# Properties predicted by machine learning (not calculations)

Ge2H6N8O4 (space group #2) was studied in ML-r²SCAN+rVV10, where its conduction-band effective mass equals 2.8 m_e.